Machine-learning estimates for possibly hypothetical materials (not calculations).

[ML-DFT (r2SCAN)] hafnium tantalum germanide (Hf5TaGe4) (P4/m, #83), (130) surface plane: surface energy σ = 2.0 J/m²